{"compound": "K2Ba10Si4O18(O2)", "space_group": "Cm", "method": "ML-r2SCAN+SOC", "conduction-band spin splitting Δ_c [meV]": 0.2}
{"compound": "InPdF6", "space_group": "P-1, no. 2", "method": "ML-r2SCAN+SOC", "conduction-band spin splitting Δ_c [meV]": 0.0}